Rough figures, taken from calculations and perturbed at random.

Applied to N in place of P at the interface of In0.5Al0.5P on In0.5Ga0.5P(001) (1.55×10¹⁴ per cm²), approximate r²SCAN gives the shift of the VBO and CBO (In0.5Al0.5P − In0.5Ga0.5P) as 0.02 eV.
The energy for Ge-site substitution in the sixth atomic plane of Ge with respect to the main interfacial site obtained with approximate r²SCAN for Mg in place of Ge or Si at the interface of Si0.5Ge0.5 on Ge(001) (1.55×10¹⁴ per cm²) (remark: the alloy is an ordered stand-in) is -0.03 eV.
The entry for the vacancy–nitrogen complex (V_{O}–N_{O}) in alpha-quartz germanium(IV) oxide (P3_121, trigonal) (remark: N_O–v_O(+2) has rearranged away from the named sites; a lower state of N_O–v_O(+2) may be missing; N_O–v_O(+1) has rearranged away from the named sites) records the approximate r²SCAN (+2/+1) level relative to the valence band maximum as about 0.4 eV.
For the interface segregation energy E_seg with respect to bulk Ge for Si0.5Ge0.5 on Ge(001) with a substitutional Pb impurity (Ge or Si site) at the interface (1.55×10¹⁴ per cm²) (remark: the alloy is an ordered stand-in), the approximate r²SCAN value is 0.01 eV.
In the approximate r2SCAN with HSE06 band edges description of a Sr contact on N-terminated diamond(110) (remark: this method failed its lab check), the Ec − EF at the interface is 2.75 eV.
Property: ΔG_seg at grain boundaries; system: scandium in titanium at 450 K; approximate r²SCAN value: -0.16 eV.
Approximate r²SCAN puts the (-2/-4) level relative to the valence band maximum for the tungsten–lanthanum complex (W_{Hf}–La_{Hf}) in monoclinic HfZrO4 (hafnium zirconate) (Pc, monoclinic, an ordered alloy) (remark: some electrons of La_Hf–W_Hf(-4) may be the host's own) at about 4.2 eV.
The approximate r2SCAN (Ansatz, on a learned potential's structure, mesh ang: 32) number for the per-defect segregation energy of W Σ3(112) with N_i at GB site 1 is -1.7 eV.
In approximate r2SCAN+rVV10, the ideal work of separation associated with P-4m2 InGaAs2(100) [zincblende (110)] on Cmc21 Sr2Nb2O7(010) is 0.7 J/m^2.
With the approximate r2SCAN+rVV10 with HSE06 band edges functional, the valence band lineup (MoTe2 measured from Cu2WS4) for a bilayer with Cu2WS4 on top of MoTe2 (remark: this method failed a lab check: barrier for holes) works out to about 1.4 eV.
Next is the nitrogen–fluorine complex (N_{O}–F_{O}) in cubic scandium sesquioxide (remark: the host may rearrange around F_O–N_O(+5)), where approximate HSE puts the binding energy Eb for (F_{O}–N_{O})^••••• from F_{O}^• + N_{O}^•••• (positive means attraction) at about -0.91 eV.
The predicted solute segregation energy at the strongest trapping site for rhodium in ruthenium at 900 K, using approximate r²SCAN, is -0.31 eV.
As for the TmAu(110) (Pm-3m)/ScAlO3(100) (Pnma) interface (remark: this method failed a lab check: a barrier's change between two metals on one substrate; 4f levels left out), the EF − Ev at the interface with approximate r2SCAN+rVV10 with HSE06 band edges comes out at 4.68 eV.
